1. Ru2MgO4 (R3m): ML-DFT-r2SCAN cv at 298 K 0.447 kJ/(kg K)